Source of all values: a machine-learned model estimating the named method's output, not calculations or measurements. Some random noise has been added.

Applied to a layer of NiAl(110) on a substrate of VSi-terminated V₃Si(001) with 9.2 B atoms per square nanometre sandwiched between them (remark: not checked against measurements), ML-r2SCAN gives the relaxed work of separation (cost per unit area of detaching the film, with the impurity on the more favourable face) as 3.1 J/m^2.
System: an interface holding 2.5 C atoms per square nanometre between W(110) and WSi₂(101) (remark: this method has passed no lab check, and failed one on pairs that react); functional: ML-r²SCAN+rVV10; work of adhesion (energy per area to part the interface into relaxed surfaces, leaving the impurity where the energy is lower): 4.06 J/m^2.
We consider an overlayer of Al₃Sc(111) on α-cristobalite-structured SiO₂(001) with 6.3 atoms/nm² of B at the buried interface (remark: not checked against measurements), for which the ML-r2SCAN work of separation after relaxation is 1.3 J/m^2.
Checked the ML-r2SCAN relaxed work of separation (cost per unit area of detaching the film, with the impurity on the more favourable face) for the NiAl(110)/Mo₅Si₃(101) junction incorporating S at an areal density of 9.6 nm^-2 (remark: not checked against measurements) and got 1.31 J/m^2.
The relaxed interfacial work of separation for the Nb(110)/YF₃(010) junction incorporating a sheet density of 1.1e15 C atoms per cm² (remark: this method failed a lab check: a work of adhesion's change between two substrates), according to ML-r²SCAN+rVV10, is 0.4 J/m^2.
Question: For C49-structured TiSi₂(010) covered first with 3.2 H atoms per square nanometre and then with Al(111) (remark: this method has passed no lab check, and failed one on pairs that react), what is the relaxed separation work (lower of the values for leaving the impurity on the film or on the substrate) in ML-r²SCAN+rVV10? Answer: 2.23 J/m^2.
ML-r2SCAN predicts the relaxed separation work (lower of the values for leaving the impurity on the film or on the substrate) for Al-terminated Ta₂AlC(0001) coated with Al₃Sc(111), with 5.7 atoms of O per square nanometre at the boundary (remark: not checked against measurements) to be 1.4 J/m^2.
Within ML-r2SCAN, the relaxed work of separation (impurity left on the energetically preferred surface) for the NiAl(110)/WSi-terminated W₅Si₃(110) interface after the addition of F at a coverage of 0.38 ML (remark: not checked against measurements) comes to 0.56 J/m^2.
Estimated interfacial work of separation (both surfaces relaxed, impurity retained by the one that binds it more strongly) for SrO-terminated SrTiO₃(001) covered first with 13.2 atoms of O per square nanometre and then with W(110) (remark: not checked against measurements) (ML-r2SCAN): about 0.8 J/m^2.
Checked the ML-r2SCAN relaxed work of separation (cost per unit area of detaching the film, with the impurity on the more favourable face) for Re(0001) deposited over O at a coverage of 3/4 ML on La₂SiO₅(-101) (remark: not checked against measurements) and got 0.2 J/m^2.
The ML-r2SCAN number for the work of separation of Mo(110)/ZrC(110) with Zr impurities at 1.1e15 cm⁻² between film and substrate (remark: not checked against measurements) is 3.4 J/m^2.
For the W(110)/rock salt-structured TaN(110) interface after the addition of 2.4 atoms of H per square nanometre (remark: not checked against measurements), the relaxed work of separation (impurity left on the energetically preferred surface) expected from ML-r2SCAN is 3.7 J/m^2.
For Zn(0001) deposited over 8.4 atoms/nm² of F on C49-structured TiSi₂(001) (remark: not checked against measurements), we find the ML-r2SCAN separation energy per unit area (after relaxation, impurity kept on the side that minimizes the energy) to be 0.14 J/m^2.
The ML-r2SCAN result for the relaxed separation work of the NiAl(110)/K-terminated KMgF₃(001) junction incorporating Mg at a coverage of 0.56 ML (remark: not checked against measurements) is 0.26 J/m^2.
The relaxed work of separation for the NiAl(110)/MoSi₂(001) interface after the addition of 11.4 H atoms per square nanometre (remark: this method has passed no lab check, and failed one on pairs that react), according to ML-r²SCAN+rVV10, is about 1.6 J/m^2.
For the Pt₃Sn(111)/O-terminated PdCoO₂(0001) junction incorporating an amount of Zr equivalent to 0.42 ML (remark: this method has passed no lab check, and failed one on pairs that react), ML-r²SCAN+rVV10 gives the work of separation (relaxed separated slabs minus the joined interface, per unit area, with the impurity on its preferred side) as 3.2 J/m^2.
For a film of Sn(100) on W₂C(111) with H at a dose of 7.1e14 cm^-2 at the interface (remark: this method has passed no lab check, and failed one on pairs that react), we find the ML-r²SCAN+rVV10 relaxed work of separation to be 1.66 J/m^2.
